Machine-learning estimates, not calculations

Q: What does ML-predicted HSE06 give for substitutional Ni on the Hf site adjacent to the O vacancy in monoclinic HfO2 (remark: shallow levels aren't counted)?
A: The E(-2/-3) − E_VBM is 5.09 eV.

Task: estimate the estimated HSE06 result for Y at a C site beside Be replacing a C atom in C (Fd-3m) (remark: shallow levels aren't counted).
Answer: thermodynamic charge transition level (+2/+1) from the valence band 0.17 eV